Estimates, from a fitted model

For each compound: ML-estimated high-frequency dielectric constant; ML-estimated Debye θ [K]; ML-estimated enthalpy of formation from the elements [eV/atom]; ML-estimated band-gap energy [eV]
LiO3Cl is 2.49 352 -0.78 8.09
K2Na3Mn2Zn3F15 is 1.99 387 -2.89 5.75
Li2Cu2SnSe5 is 7.6 229 -0.64 1.12
P0.94Sb0.06Cl3 is 3.34 146 -0.79 4.14
PtI2O6 is 5.2 231 -0.44 2.01
In0.99Ga0.01N is 7.0 390 -0.09 0.88
La2MnCdO6 is 5.3 361 -2.80 1.96
ScTl6AgS5 is 9.1 143 -0.66 1.32